ML estimates (not calculations)

When Ta$_{3}$Cu$_{2}$As$_{3}$O$_{13}$ in R3, No. 146 is calculated with ML-r²SCAN+U and HSE06, the intensity of the strongest IR band is 4734 km/mol. We ran ML-DFT (r2SCAN) on Sr$_{2}$PdP$_{2}$ in C2/m, No. 12 and found that its VLT (10 nm film) is 43.7 %.